None of the values below was calculated or measured; each is a machine-learned estimate of what the named method would yield. Some random noise has been added.

Surrogate HSE06 | the $\mathrm{Nb_{Si}}$–$\mathrm{Te_{Si}}$ complex in Si-I | pairing energy (positive if bound) for neutral pair from neutral constituents | about 1.8 eV
Density functional theory with surrogate HSE06 puts the pairing energy for neutral pair from neutral constituents (energy released on pairing) for a substitutional Pd impurity at the Ge site next to the S interstitial (Pd_Ge–S_i) in zinc-blende GeSi (ordered mixed crystal) at about 1.7 eV.
Note on Nb_i–Mn_i in diamond cubic Si (Fd-3m): binding energy (positive if they attract) (between neutral defects) with surrogate HSE06 is 1.2 eV.
The predicted association energy (> 0 is attractive) for neutral defects for Pd on Ge's site next to interstitial Nb in zinc-blende SiGe (F-43m, an ordered alloy), using surrogate HSE06, is 1.8 eV.
Result for the Zn-Ru pair (Zn_i–Ru_Ge) in zinc-blende SiGe (chemically ordered alloy), surrogate HSE06 level, binding energy (positive if they attract) (between neutral defects): 1.8 eV.
The table lists the surrogate HSE06 full dissociation energy (cost of separating the cluster into a vacancy and individual dopants, all neutral) for a vacancy with one Se and three Sn on neighbouring lattice sites in diamond cubic Si as 5.1 eV.
For a system consisting of the BGa2V cluster in diamond cubic Si, the surrogate HSE06 total neutral-cluster binding energy is 3.44 eV.
In surrogate HSE06, the binding energy (neutral defects, energy released on pairing) associated with a germanium vacancy neighboring vanadium substituting for silicon in zincblende Si0.5Ge0.5 (ordered mixed crystal) is 2.1 eV.
The value we adopt for the surrogate HSE06 interstitial-to-cluster binding energy of diamond cubic Si (Fd-3m) containing the B_i defect attached to a single S4V defect (remark: all defects neutral) is 1.74 eV.
Checked the surrogate HSE06 interstitial binding energy (relative to the existing neutral cluster and a distant neutral interstitial, positive if bound) for the vanadium interstitial held at a cluster of one P substituted next to a vacancy in diamond cubic elemental silicon (Fd-3m) and got about 3.7 eV.
Based on surrogate HSE06, the vacancy-dopant cluster binding energy (amount by which the neutral cluster lies below all its isolated neutral parts) for a vacancy whose nearest neighbours include two As and two S in diamond cubic Si (Fd-3m) is estimated at 8.98 eV.
Evaluating the overall binding energy for the TeBeV complex in diamond-cubic Ge (Fd-3m) (remark: all defects neutral) with surrogate HSE06 gives 3.03 eV.
The pair binding energy (energy released on pairing) for neutral pair from neutral constituents for a vacancy of Si next to interstitial Li in zinc-blende SiGe (F-43m, an ordered alloy), according to surrogate HSE06, is 1.43 eV.
Estimated association energy for neutral defects (positive means attraction) for B on Ge's site next to interstitial Zn in zinc-blende SiGe (F-43m, an ordered alloy) (surrogate HSE06): 1.2 eV.
